Estimates for ideal, clean interfaces

crystal, theory, remark, work of separation [J/m²]
NiAl (110) [Pm3̄m]/Cu₂CdSnS₄ (001) [I4̄2m] junction, surrogate r²SCAN+rVV10, this method failed a lab check: work of separation, 0.98
Mn₂Au (001) [I4/mmm]/Ir (110) [Fm3̄m] junction, surrogate r²SCAN+rVV10, -, 5.08
HfGe₂ (001) [Cmcm]/ZnAs (100) [Pbca] junction, surrogate r²SCAN+rVV10, this method failed a lab check: work of separation, 1.1
Fm-3m HoAs(100) on P4/nmm BiOF(001), surrogate r²SCAN+rVV10, this method failed a lab check: work of separation, 0.88